WLu$_6$O$_{12}$ in #148, (21$\bar{3}$4) facet, from the bulk band edges
functional: ML-r2SCAN meta-GGA
ionization potential: 5.89 eV

TiGa$_3$ contact on Si(111), with interfacial Li
functional: ML-r2SCAN meta-GGA
γ$_{int}$: 0.90 J/m^2